Estimated by a model fitted to DFT

Al2O3 (C2/m), P migration by the vacancy mechanism, θ-phase, on O's site, paired with a vacancy of O, charge +1 | estimated r2SCAN meta-GGA | migration barrier: 2.74 eV
SiC (F-43m), Ru migration by the vacancy mechanism, 3C, on C's site, paired with a vacancy of C, charge 0 | ML-predicted r2SCAN meta-GGA | migration barrier: 5.34 eV